Rough figures, taken from calculations and perturbed at random

formula & space group & system & theory & remark & result \\
\hline
wurtzite AlN & - & B occupying one Al site directly beside Mg substituting for Al & approximate HSE06 & - & binding energy associated with B_Al(0) + Mg_Al(-1) → B_Al–Mg_Al(-1) 0.19 eV \\
4H-SiC & - & nearest-neighbor pair of a V_C vacancy and substitutional Cl on the C sublattice & approximate HSE06 & Cl_C–v_C(0) has rearranged away from the named sites & neutral binding energy 3.18 eV \\
baddeleyite-type HfO2 & - & La_Hf-Lu_Hf pair & approximate HSE06 & the host may rearrange around La_Hf–Lu_Hf(0) & transition level for 0/-2 relative to the VBM 0.47 eV \\
α-quartz SiO2 & - & complex of Ga on the Si site and Mg substituting for Si & approximate HSE06 & - & energy of the -1/-2 transition below the conduction band bottom 4.47 eV \\
zinc-blende AlAs & - & interstitial H directly beside O at a site normally held by As & approximate HSE06 & the host may rearrange around O_As–H_i(-2); at or just beyond a band edge in HSE06 & 0/-2 thermodynamic level (from VBM) 2 eV \\
TiC & Fm-3m & Ti-site Sn with an adjacent Ti vacancy, rock-salt & approximate r2SCAN & The search reached its limit of time before it had tried every likely hop, so a lower path is likelier than usual; In r2SCAN the search met a form with two or more host atoms on other elements' sites, 4.6 eV under the path's top; The C atoms round a vacancy of Ti can bond to each other in many ways, of which a search meets only some & migration enthalpy (in all three dimensions) 6.07 eV \\
HfZrO4 & Pc & La on Hf's site next to interstitial H, an ordered alloy & approximate HSE06 & - & 0/-2 ionization level above the VBM 3.86 eV \\
hafnon, HfSiO4 & - & Al on Si's site next to B on Si's site & approximate HSE06 & Al_Si–B_Si can rearrange into a lower defect & pair binding energy at total charge -1 0 eV \\